Estimates for ideal, clean interfaces

Task: estimate the surrogate r2SCAN+rVV10 result for a hexagonal Ti2AlC(0001)/cubic PbS(110) stack (remark: this method failed a lab check: work of separation).
Answer: ideal work of separation 2.85 J/m2

Q: What does surrogate r2SCAN+rVV10 give for a cubic Cu(100)/hexagonal Zr(0001) stack?
A: The ideal work of separation is 3.69 J/m2.

Task: estimate the surrogate r2SCAN+rVV10 result for an Os(0001)/rock salt-type NbN(001) stack (remark: this method has passed no lab check, and failed one on pairs that react).
Answer: ideal work of separation 3.81 J/m2

Q: What does surrogate r2SCAN+rVV10 give for a Bi(0001)/SiC(10−10) (4H type) stack (remark: this method failed its lab check)?
A: The ideal work of separation is 1.2 J/m2.

Q: What does surrogate r2SCAN+rVV10 give for a tetragonal Nb3Si2(110)/cubic RuSi(110) stack (remark: this method failed a lab check: work of separation)?
A: The ideal work of separation is 4.8 J/m2.

Q: What does surrogate r2SCAN+rVV10 give for an orthorhombic CuSe2(010)/cubic NbN(100) stack?
A: The ideal work of separation is 1.38 J/m2.

Q: What does surrogate r2SCAN+rVV10 give for P63/mmc Zr(0001) on Fddd TiSi2(010)?
A: The ideal work of separation is 3.55 J/m2.

Q: What does surrogate r2SCAN+rVV10 give for Fm-3m ThN(100) on P-3m1 MgI2(01-11) (remark: this method failed a lab check: work of separation)?
A: The ideal work of separation is 0.68 J/m2.

Q: What does surrogate r2SCAN+rVV10 give for a hexagonal Ti(0001)/orthorhombic OsP2(001) stack (remark: this method failed a lab check: work of separation)?
A: The ideal work of separation is 5.3 J/m2.

Task: estimate the surrogate r2SCAN+rVV10 result for a Sr(111)/C40-type VSi2(0001) stack (remark: this method has passed no lab check, and failed one on pairs that react).
Answer: ideal work of separation 1.55 J/m2

Q: What does surrogate r2SCAN+rVV10 give for a tetragonal TiAl3(101)/trigonal AgScSe2(10-12) stack (remark: this method failed a lab check: work of separation)?
A: The ideal work of separation is 1.74 J/m2.

Q: What does surrogate r2SCAN+rVV10 give for an orthorhombic Sr2Nb2O7(010)/tetragonal NdSF(001) stack?
A: The ideal work of separation is 0.7 J/m2.

Task: estimate the surrogate r2SCAN+rVV10 result for a cubic Co2FeAl(110)/orthorhombic Cu3Al(100) stack.
Answer: ideal work of separation 3.57 J/m2

Q: What does surrogate r2SCAN+rVV10 give for a tetragonal Pt2Si(101)/tetragonal TiAl(101) stack?
A: The ideal work of separation is 3.41 J/m2.

Task: estimate the surrogate r2SCAN+rVV10 result for a tetragonal MoSi2(101)/hexagonal WC(10-10) stack.
Answer: ideal work of separation 3.8 J/m2

Task: estimate the surrogate r2SCAN+rVV10 result for a cubic HoAuSn(110)/cubic VFeSb(110) stack.
Answer: ideal work of separation 2.51 J/m2